Estimates for ideal, clean interfaces

Task: estimate the estimated r2SCAN+rVV10 result for the Al(001)–Ti-terminated Ti2GaC(0001) (211 MAX type) interface (remark: this method has passed no lab check, and failed one on pairs that react).
Answer: reversible work per unit area to separate the interface into two free surfaces 4.1 J/m^2

Task: estimate the estimated r2SCAN+rVV10 result for the cubic Fe(110)/rhombohedral RbErS2(10-14) interface (remark: this method failed a lab check: work of separation).
Answer: work per unit area to separate the interface into two free surfaces 1.4 J/m^2

Q: What does estimated r2SCAN+rVV10 give for the cubic Pd13Te3(100)/cubic LaCd(100) interface?
A: The work per unit area to separate the interface into two free surfaces is 3.8 J/m^2.

Task: estimate the estimated r2SCAN+rVV10 result for the β-Ta2N(0001)/hexagonal Pt2B(10-10) interface.
Answer: work per unit area to separate the interface into two free surfaces 5.6 J/m^2

Q: What does estimated r2SCAN+rVV10 give for the hexagonal NbSe2(0001)/SnSe(010) [Cmcm] interface (remark: this method failed a lab check: work of separation)?
A: The work per unit area to separate the interface into two free surfaces is 0.5 J/m^2.

Q: What does estimated r2SCAN+rVV10 give for P-6m2 WN(10-10) on Fdd2 PtF4(100) (remark: this method failed a lab check: work of separation)?
A: The work per unit area to separate the interface into two free surfaces is 1.3 J/m^2.

Q: What does estimated r2SCAN+rVV10 give for the hexagonal CuS(0001)/triclinic Te3SeO8(001) interface (remark: this method failed a lab check: work of separation)?
A: The work per unit area to separate the interface into two free surfaces is 0.5 J/m^2.

Task: estimate the estimated r2SCAN+rVV10 result for the hexagonal PtSb(10-10)/tetragonal TiAl3(001) interface.
Answer: work per unit area to separate the interface into two free surfaces 2.3 J/m^2

Task: estimate the estimated r2SCAN+rVV10 result for the tetragonal SrMoO4(001)/rhombohedral NaTmS2(10-14) interface.
Answer: work per unit area to separate the interface into two free surfaces 0.8 J/m^2

Task: estimate the estimated r2SCAN+rVV10 result for the Ag(001)–WO3(010) (monoclinic tungsten trioxide type) interface (remark: this method failed a lab check: a work of adhesion's change between two substrates).
Answer: reversible work per unit area to separate the interface into two free surfaces 0.7 J/m^2

Task: estimate the estimated r2SCAN+rVV10 result for the cubic HfW2(100)/face-centered cubic Ni(111) interface.
Answer: work per unit area to separate the interface into two free surfaces 4.6 J/m^2

Task: estimate the estimated r2SCAN+rVV10 result for the Sr(001)–PbWO4(001) (scheelite type) interface (remark: this method failed a lab check: a work of adhesion's change between two substrates).
Answer: reversible work per unit area to separate the interface into two free surfaces 1.1 J/m^2